Estimates, from a fitted model

# ML-estimated bulk modulus [GPa]; ML-estimated mean atomic volume [Å³/atom]; ML-estimated thermal conductivity [W/mK]
InSCl | 23.6 24.8 1.97
CaTiCO₅ | 94 11.41 2.83
CoSn₂Pt₂ | 162 17.38 19.0
La2TaSn26Rh8 | 93 22.3 7.0
Ba₃MoO₆ | 92 16.78 1.27
tetragonal NaCu (space group I4₁/amd) | 24.6 21.1 87
Mn7Nb6 | 169 14.37 13.1
Zn0.97Fe0.03Se | 64 22.8 8.8
As₂SO₈ | 61 12.16 5.7
Ru2RhSi | 277 12.97 20.3
Ba₂MgCu₂(BiO₄)₂ | 71 15.02 1.47
Be₄Ti₂O₇(OH)₂ | 86 9.34 5.4
Cs₃Sr₃CF₁₃ | 34.1 18.55 0.75
TbAlSi | 87 19.84 21.7
Fe₀.₉₂Zn₀.₀₈Ru | 241 12.87 28.2
LiMgCdSi | 54 18.27 25.5
Tm0.96Tb0.04PO4 | 157 11.69 7.2
Fe₃P₀.₄S₀.₆ | 148 12.07 2.93
YbSr₀.₂₅Eu₀.₇₅Si₄N₇ | 170 11.79 9.4
Er₃V₃Si₂O₁₆ | 149 12.09 4.48
ordered Zn₀.₅Mg₀.₅ | 52 17.87 68
LuPt₂ | 196 17.77 11.3
KEuNi4As4 | 51 18.47 12.3
Sc₃RhAu | 107 19.48 15.2
PH₄As₄O₆Br | 20.4 14.95 1.52
SrMnH₉ | 32.3 9.01 2.17
Au0.99B0.01 | 174 16.86 217
Sn₃.₆₀₇₂Si₀.₄₀₀₈P₂.₉₂ | 49.1 23.4 8.3
Pr₀.₅Ca₀.₅CoO₃ | 158 10.65 4.34
AgSi₂InO₆ | 121 12.17 3.09
BrMoO | 36.1 19.27 6.8
Ga₃TaZn₈ | 93 15.47 30.0